Machine-learning estimates for real and hypothetical materials (not first-principles results).

Calculations on amorphous Te oxynitride with 40% N with ML-r2SCAN (remark: a learned potential made the glass) yield a formation energy E<sub>f</sub> of -0.94 eV per atom.

Calculations on Mn<sub>3</sub>H<sub>4</sub>As<sub>2</sub>O<sub>8</sub> (P-3) with ML-r²SCAN+U yield a compression modulus of 34.2 GPa.

With ML-HSE06, we obtain for SrCaTe<sub>2</sub> (R-3m) a predicted band gap E<sub>g</sub> of 2.32 eV.

Calculations on 2L-NbFeTe<sub>3</sub> with ML-r²SCAN+rVV10 (remark: this method failed a lab check) yield an interfacial work of separation of 0.336 J/m^2.

Calculations on amorphous HfO<sub>2</sub>-Al<sub>2</sub>O<sub>3</sub>-Nb<sub>2</sub>O<sub>5</sub>-SiO<sub>2</sub> (molar ratio 59.5:24.3:10.8:5.4) with ML-r²SCAN+rVV10 (remark: a learned potential made the glass) yield a ΔE<sub>f</sub> of -3.38 eV per atom.

Calculations on amorphous Si52K24Mg13P11 oxide with ML-r2SCAN (remark: a learned potential made the glass) yield a static dielectric constant ε<sub>0</sub> of 5.56.

Calculations on MgZr<sub>10</sub>Ti<sub>3</sub>In<sub>2</sub> (Cmmm) with ML-r2SCAN yield a predicted band gap E<sub>g</sub> of 0.00 eV.

Calculations on the Mg<sub>0.8125</sub>Zn<sub>0.1875</sub>Te/CdTe interface on a (110) CdTe substrate with ML-HSE06 with spin–orbit coupling (remark: this method failed a lab check) yield a VBO (Zn<sub>0.1875</sub>Mg<sub>0.8125</sub>Te − CdTe) of -0.51 eV.

Calculations on 2L-CuGa<sub>2</sub>S<sub>2</sub>O<sub>6</sub>F<sub>6</sub> with ML-r²SCAN+rVV10 (remark: this method failed a lab check) yield an interfacial work of separation of 0.303 J/m^2.

With ML-PBEsol, we obtain for ScTi<sub>2</sub>O (P4/nmm) a compression modulus of 137 GPa.

With ML-r2SCAN, we obtain for Sc5V3Si3Ge7 (R3) an electrical resistivity at 300 K of 101 μΩ·cm.

Calculations on Ag<sub>2</sub>BeSiSe<sub>3</sub>S (Cm) with ML-r2SCAN yield a hole mass of 0.80 m0.